These calculated values have been blurred a little, so none is exact.

Going by approximate HSE06 + SOC, the VBO (Ge − Si0.96875Sn0.03125) for the junction between Ge and SiSn (3.125% Sn) on Ge(001) should be about 0.43 eV.
Evaluating the charge-state transition level (-/0) under the CBM for the vacancy–Al complex (VO–AlSi) in zircon (ZrSiO4) with approximate HSE06 gives about 2.77 eV.
If approximate HSE06 is used for N on O's site next to interstitial Li in wurtzite ZnO (P63mc), the resulting metastable charge-state transition level (2+/3+) referenced to the VBM is about 0.4 eV.
At the approximate r2SCAN level, the grain-boundary segregation free energy ΔG_seg for chromium in copper at 800 K is -0.2 eV.
For the RhSb/GaN (0001) interface (remark: this method failed its lab check), the approximate r²SCAN with HSE06 band edges Schottky barrier to the valence band is about 2.9 eV.
